Machine-learning estimates.

With ML-DFT-r2SCAN, we obtain for intermetallic Ca₂Al₃Zn₄Ga₄ (P4̄m2) an interband ε_2 averaged over 800–2500 nm of 24.2.

Calculations on intermetallic Ni₃Be₂ (I4/mmm) with ML-DFT-r2SCAN yield an interband ε_2 averaged over 800–2500 nm of 36.1.